Surrogate-model predictions

alpha-Al2O3, substitutional nitrogen on the oxygen site complexed with substitutional tin on the aluminum site | ML-predicted HSE06 | binding energy of the complex for N_O× + Sn_Al• ⇌ (N_O–Sn_Al)• (positive if bound): 0.31 eV
4H-SiC (P63mc), Na on C's site next to interstitial Ni | ML-predicted HSE06 | binding energy of the complex for Na_C′ + Ni_i× ⇌ (Na_C–Ni_i)′ (positive if bound): 1.72 eV
wurtzite AlN (P6_3mc), substitutional cadmium on the aluminum site complexed with substitutional zirconium on the aluminum site | estimated HSE06 | binding energy of the complex for Cd_Al′ + Zr_Al× ⇌ (Cd_Al–Zr_Al)′ (positive if bound): 0.2 eV
m-HfO2, substitutional tungsten on the hafnium site complexed with copper at an interstitial site | ML-predicted HSE06 | binding energy of the complex for W_Hf× + Cu_i• ⇌ (W_Hf–Cu_i)• (positive if bound): 0.39 eV
cubic O3Sc2 (Ia-3), substitutional molybdenum on the scandium site complexed with substitutional phosphorus on the scandium site | ML-estimated HSE06 | binding energy of the complex for Mo_Sc• + P_Sc•• ⇌ (Mo_Sc–P_Sc)••• (positive if bound): 0.15 eV
diamond cubic Si (Fd-3m), substitutional oxygen dopant complexed with sodium at an interstitial site | surrogate HSE06 | binding energy of the complex for neutral defects (positive if bound): 1.38 eV
m-O2Zr, substitutional scandium on the zirconium site complexed with vanadium at an interstitial site | ML-predicted HSE06 | binding energy of the complex for Sc_Zr′ + vanadium_i′ ⇌ (Sc_Zr–vanadium_i)′′ (positive if bound): 0.05 eV
β-Ga2O3, substitutional calcium on the gallium site complexed with nickel at an interstitial site | estimated HSE06 | binding energy of the complex for Fermi level in the middle of the gap (positive if bound): 1.1 eV
diamond-cubic Ge (Fd-3m), Te on Ge's site next to interstitial Ge | ML-estimated HSE06 | binding energy of the complex for neutral defects (positive if bound): 0.57 eV
C (Fd-3m), S on C's site next to interstitial Ni | surrogate HSE06 | binding energy of the complex for Fermi level in the middle of the gap (positive if bound): 1.45 eV
wurtzite GaN, substitutional arsenic on the nitrogen site complexed with substitutional niobium on the gallium site | estimated HSE06 | binding energy of the complex for neutral defects (positive if bound): 0.45 eV
rhombohedral perovskite AlLaO3, substitutional fluorine on the oxygen site complexed with substitutional selenium on the oxygen site | surrogate HSE06 | binding energy of the complex for F_O• + Se_O× ⇌ (F_O–Se_O)• (positive if bound): 0.21 eV
ordered Hf0.5Zr0.5O2 (Pc), substitutional bromine on the oxygen site complexed with substitutional strontium on the hafnium site, an ordered alloy | estimated HSE06 | binding energy of the complex for Br_O••• + Sr_Hf× ⇌ (Br_O–Sr_Hf)••• (positive if bound): 0.99 eV
zinc-blende AsGa (F-43m), substitutional manganese on the gallium site complexed with lithium at an interstitial site | estimated HSE06 | binding energy of the complex for Fermi level at the valence band maximum (positive if bound): 0.06 eV
TeZn (F-43m), substitutional molybdenum on the zinc site complexed with substitutional titanium on the zinc site | ML-predicted HSE06 | binding energy of the complex for Mo_Zn• + Ti_Zn• ⇌ (Mo_Zn–Ti_Zn)•• (positive if bound): -0.03 eV
GaInO4Zn (P2/m), substitutional beryllium on the zinc site complexed with substitutional sodium on the zinc site, an ordered alloy | estimated HSE06 | binding energy of the complex for Fermi level at the valence band maximum (positive if bound): 0.44 eV
ZB InP, substitutional oxygen on the phosphorus site complexed with substitutional strontium on the indium site | estimated HSE06 | binding energy of the complex for O_P• + Sr_In′ ⇌ (O_P–Sr_In)× (positive if bound): 1.35 eV
rutile O2Ti, substitutional niobium on the titanium site complexed with nickel at an interstitial site | estimated HSE06 | binding energy of the complex for Nb_Ti× + Ni_i× ⇌ (Nb_Ti–Ni_i)× (positive if bound): 0.12 eV
hexagonal La2O3 (P-3m1), Nb on La's site next to interstitial O | surrogate HSE06 | binding energy of the complex for Nb_La• + O_i′′ ⇌ (Nb_La–O_i)′ (positive if bound): 0.95 eV
alpha-quartz GeO2 (P3_121), substitutional carbon on the oxygen site complexed with substitutional copper on the germanium site | ML-predicted HSE06 | binding energy of the complex for C_O× + Cu_Ge′ ⇌ (C_O–Cu_Ge)′ (positive if bound): 3.33 eV
O4SiZr (I4_1/amd), substitutional copper on the zirconium site complexed with substitutional lithium on the silicon site | ML-predicted HSE06 | binding energy of the complex for Cu_Zr′′′ + Li_Si′′′ ⇌ (Cu_Zr–Li_Si)′′′′′′ (positive if bound): -2.18 eV
zincite (OZn), substitutional potassium on the zinc site complexed with manganese at an interstitial site | ML-estimated HSE06 | binding energy of the complex for neutral defects (positive if bound): 2.95 eV
bixbyite In2O3 (Ia-3), substitutional zirconium on the indium site complexed with cobalt at an interstitial site | surrogate HSE06 | binding energy of the complex for neutral defects (positive if bound): -0.41 eV
cubic O3Y2 (Ia-3), substitutional carbon on the yttrium site complexed with substitutional nitrogen on the oxygen site | ML-HSE06 | binding energy of the complex for C_Y• + N_O• ⇌ (C_Y–N_O)•• (positive if bound): 1.99 eV
zinc-blende Si0.5Ge0.5 (F-43m), substitutional gold on the germanium site complexed with substitutional carbon on the silicon site, an ordered alloy | surrogate HSE06 | binding energy of the complex for neutral defects (positive if bound): 0.34 eV
cubic GaP, substitutional aluminum on the gallium site complexed with oxygen at an interstitial site | ML-estimated HSE06 | binding energy of the complex for neutral defects (positive if bound): 0.31 eV
2H-MoS2, substitutional chlorine on the sulfur site complexed with substitutional lithium on the molybdenum site | estimated HSE06 | binding energy of the complex for Cl_S× + Li_Mo′′ ⇌ (Cl_S–Li_Mo)′′ (positive if bound): 2.03 eV
β-Si3N4 (P63/m), B on Si's site next to Se on N's site | ML-predicted HSE06 | binding energy of the complex for Fermi level in the middle of the gap (positive if bound): 1.69 eV
quartz (O2Si) (P3_221), substitutional gallium on the oxygen site complexed with substitutional phosphorus on the silicon site | surrogate HSE06 | binding energy of the complex for Ga_O′ + P_Si• ⇌ (Ga_O–P_Si)× (positive if bound): 2.78 eV